A fitted model's guesses for known or invented materials.

With ML-r²SCAN, we obtain for SrTiSn<sub>3</sub>Rh<sub>16</sub> [Im-3m] a DOS at the Fermi level (SOC included) of 0.85 per eV per atom.